Estimated by a model fitted to DFT

## ordered Hf0.5Zr0.5O2 (No. 7), tungsten substituting for zirconium neighboring iodine substituting for oxygen, an ordered alloy
ML-estimated HSE results
association energy for (I_O–W_Zr)^-3 from I_O^-1 + W_Zr^-2 (positive means attraction): 1.68 eV